Machine-learning estimates, not calculations

| formula | method | remark | work of separation [J/m^2] |
|---|---|---|---|
| P3121 Te(10-10) on R-3m GeSb2Te4(0001) | ML-estimated r2SCAN+rVV10 | - | 0.24 |
| ThNi<sub>2</sub>(0001)/Hf<sub>2</sub>Si(211) junction | ML-estimated r2SCAN+rVV10 | - | 4.65 |
| YbIn(110)/Ga<sub>2</sub>AsP(001) [zincblende (100)] junction | ML-estimated r2SCAN+rVV10 | this method failed a lab check: work of separation | 1.78 |
| Be(0001) deposited on Si-terminated A15-type Mo<sub>3</sub>Si(110) | ML-estimated r2SCAN+rVV10 | this method has passed no lab check, and failed one on pairs that react | 2.78 |